Approximate values from a learned model (not calculations)

[ML-HSE06 with spin–orbit coupling] AlAs0.6875P0.3125/In0.375Ga0.625As on GaAs(110) (remark: this method failed a lab check): valence band offset E_v(first layer) − E_v(second layer) = -0.87 eV